ML estimates for real and hypothetical materials

Task: estimate the ML-GW (G0W0 from r²SCAN) result for Ba6TiO8 (Fm-3m, cubic).
Answer: predicted E_gap 3.95 eV

Q: What does ML-HSE06 hybrid DFT give for Ba4As2Te (Cc)?
A: The predicted E_gap is 1.76 eV.

Task: estimate the ML-GW (G0W0 from r²SCAN) result for C16H14N2S3 (P-1, triclinic).
Answer: predicted E_gap 3.93 eV

Task: estimate the ML-HSE06 hybrid DFT result for KNaNdNbO5 (P4/nmm, tetragonal) (remark: 4f levels left out).
Answer: predicted E_gap 4.82 eV